Values estimated by a neural network (not calculations):

When MgNb2Fe3 in P4/mmm is calculated with ML-r2SCAN, the product of resistivity and electron mean free path along the least favourable axis is 55 ×10⁻¹⁶ Ω m².

We ran ML-r2SCAN on Pt$_{12}$FeBe$_3$ in Pmmm and found that its product of resistivity and electron mean free path along the least favourable axis is 12.7 ×10⁻¹⁶ Ω m².

When YPd8Ga4 in I4/mmm is calculated with ML-r2SCAN, the product of resistivity and electron mean free path along the least favourable axis is 17.6 ×10⁻¹⁶ Ω m².

When YZrZn$_2$ in P4/mmm is calculated with ML-r2SCAN, the product of resistivity and electron mean free path along the least favourable axis is 23.8 ×10⁻¹⁶ Ω m².

We ran ML-r2SCAN on Y5Rh2Pd in I4/mcm and found that its product of resistivity and electron mean free path along the least favourable axis is 29.6 ×10⁻¹⁶ Ω m².

When Mg$_8$AlPt$_2$ in C2/m is calculated with ML-r2SCAN, the product of resistivity and electron mean free path along the least favourable axis is 18.9 ×10⁻¹⁶ Ω m².

When Rh$_5$NiIn$_6$ in P2/m is calculated with ML-r2SCAN, the product of resistivity and electron mean free path along the least favourable axis is 21.3 ×10⁻¹⁶ Ω m².

We ran ML-r2SCAN on YNi4Sb8Pd in Imm2 and found that its product of resistivity and electron mean free path along the least favourable axis is 26.3 ×10⁻¹⁶ Ω m².